ML estimates for known or invented materials

ML-r2SCAN meta-GGA gives RuSb in contact with GaN(10-10) an interface energy E_int of 1.72 J/m^2.